Estimated by a model fitted to DFT

yttrium iodide (0001) [R-3]/scandium phosphate (100) [I4_1/amd] | ML-r²SCAN+rVV10 | ideal work of separation (W_sep): 0.23 J/m^2